A fitted model's guesses for possibly hypothetical materials.

[ML-r²SCAN] Li12Al6In (32-51) (space group #148): surface energy = 0.76 J/m²
[ML-r2SCAN+rVV10] Li3TaPd3S4 (111) (space group #215): surface energy = 0.72 J/m²
[ML-r²SCAN] Ti4Ga5 (112) (space group #139): surface energy = 1.65 J/m²
[ML-r²SCAN] Al2V4S7 (0001) (space group #160): surface energy = 0.30 J/m²